Task: estimate the ML-DFT-r2SCAN result for a neutral O vacancy defect in monoclinic MgMnWO6 (P21/c) (at the O-rich extreme).
Answer: formation energy 2.8 eV